# Surrogate-model predictions for possibly hypothetical materials

We ran ML-HSE on K₂TlCl₅ (P2₁/m, no. 11) and found that its estimated Eg is 3.22 eV.
We ran ML-r²SCAN with HSE06 band edges on ZrRh₃ on a Si(110) substrate (remark: this method failed a lab check) and found that its n-type SBH is 0.59 eV.
When MgSiHgTe₄ (P-1, no. 2) is calculated with ML-r²SCAN, the ε_inf is 8.3.
When RuAl on β-Ga2O3(001) is calculated with ML-r²SCAN, the γ_int is -0.01 J/m².
When a Cs₂ZrSnTe₄(110) slab (P2/c, no. 13) (from the bulk band edges) is calculated with ML-HSE, the ionization potential (IP) is 3.30 eV.
When Ia-3 Sc2O3(110) on Fm-3m SrS(100) is calculated with ML-r²SCAN+rVV10 (remark: this method failed a lab check), the separation work is 0.75 J/m².
When the a-ZrO₂/crystalline Ta₃NbC₄ interface is calculated with ML-r²SCAN (remark: a learned potential made the glass; this method failed a lab check), the effective gate work function φm,eff is 3.91 eV.
We ran ML-r²SCAN on ScIr on a Ge(110) substrate and found that its γ_int is 0.57 J/m².